Output of a DFT surrogate for possibly hypothetical materials:

Within ML-r2SCAN+rVV10, Rb3U3SbTe9 in P4mm is found to have an imaginary part of the interband dielectric function at 1.5 eV of 4.2. Within ML-r²SCAN, ordered CaRuGe0.5Si0.5 in P4mm, tetragonal is found to have an imaginary part of the interband dielectric function at 1.5 eV of 20. Within ML-r²SCAN, Mn8Zn3Ca3 in Cm, monoclinic is found to have an imaginary part of the interband dielectric function at 1.5 eV of 24. Within ML-r²SCAN, In2Cu5Si in I4/mmm, tetragonal is found to have an imaginary part of the interband dielectric function at 1.5 eV of 28. La3SnI3 in I4132 was studied in ML-r2SCAN+rVV10, where its imaginary part of the interband dielectric function at 1.5 eV equals 5.6. SiSr2Au3 in P4/mmm was studied in ML-r²SCAN, where its imaginary part of the interband dielectric function at 1.5 eV equals 14. PtV3C in Cmcm, orthorhombic was studied in ML-r²SCAN, where its imaginary part of the interband dielectric function at 1.5 eV equals 39. Within ML-r²SCAN, Co3TiN in Pm-3m is found to have an imaginary part of the interband dielectric function at 1.5 eV of 19. Pt11YSi in C2/m, monoclinic was studied in ML-r²SCAN, where its imaginary part of the interband dielectric function at 1.5 eV equals 32. Within ML-r²SCAN, Sn3Ir4MgLa2 in P-4m2, tetragonal is found to have an imaginary part of the interband dielectric function at 1.5 eV of 19. Ru5Sn2In12Zn3 in P4/nmm, tetragonal was studied in ML-r²SCAN, where its imaginary part of the interband dielectric function at 1.5 eV equals 28. PbV2P in Cm, monoclinic was studied in ML-r²SCAN, where its imaginary part of the interband dielectric function at 1.5 eV equals 25. YZrAg4 in F-43m was studied in ML-r²SCAN, where its imaginary part of the interband dielectric function at 1.5 eV equals 24. Within ML-r²SCAN, La12Hf4TeN3 in P63/mmc is found to have an imaginary part of the interband dielectric function at 1.5 eV of 27. ScMg2Y in Cmcm, orthorhombic was studied in ML-r²SCAN, where its imaginary part of the interband dielectric function at 1.5 eV equals 23. AlNbPd in P6_3/mmc, hexagonal was studied in ML-r²SCAN, where its imaginary part of the interband dielectric function at 1.5 eV equals 33. Y4Sc3Ag3PPd4 in P2/m was studied in ML-r²SCAN, where its imaginary part of the interband dielectric function at 1.5 eV equals 17. Within ML-r²SCAN, Ir6TiZr5 in C2/m, monoclinic is found to have an imaginary part of the interband dielectric function at 1.5 eV of 27. Pd9Co2Cr in P4/mmm, tetragonal was studied in ML-r²SCAN, where its imaginary part of the interband dielectric function at 1.5 eV equals 31. PtBa4F in Cmcm, orthorhombic was studied in ML-r²SCAN, where its imaginary part of the interband dielectric function at 1.5 eV equals 10. Au2Cu in Fm-3m, cubic was studied in ML-r²SCAN, where its imaginary part of the interband dielectric function at 1.5 eV equals 2.7. Within ML-r²SCAN, Ir2Sc2Ge2B in C2/m, monoclinic is found to have an imaginary part of the interband dielectric function at 1.5 eV of 18. Within ML-r²SCAN, ordered Nb2In0.5Ga0.5 in P4/mcc, tetragonal is found to have an imaginary part of the interband dielectric function at 1.5 eV of 30. BaMg6Al4 in P-6m2 was studied in ML-r²SCAN, where its imaginary part of the interband dielectric function at 1.5 eV equals 42. Hf10Ti20Ge9Sb6As3 in C222 was studied in ML-r²SCAN, where its imaginary part of the interband dielectric function at 1.5 eV equals 25. Within ML-r²SCAN, AlCuPtPd in F-43m, cubic is found to have an imaginary part of the interband dielectric function at 1.5 eV of 10. Within ML-r²SCAN, Sr2CaLa24Cu12 in R-3m is found to have an imaginary part of the interband dielectric function at 1.5 eV of 27. Within ML-r²SCAN, Rh5InTi2 in Pbam, orthorhombic is found to have an imaginary part of the interband dielectric function at 1.5 eV of 34. Ca12Zn5In in Immm was studied in ML-r²SCAN, where its imaginary part of the interband dielectric function at 1.5 eV equals 16. Zr4Ti8Sn3C9 in R3m was studied in ML-r²SCAN, where its imaginary part of the interband dielectric function at 1.5 eV equals 20. Within ML-r²SCAN, InMn3Ti2 in P4/mmm, tetragonal is found to have an imaginary part of the interband dielectric function at 1.5 eV of 22. SrTa9Ga4Ni12 in I4/mmm was studied in ML-r²SCAN, where its imaginary part of the interband dielectric function at 1.5 eV equals 24.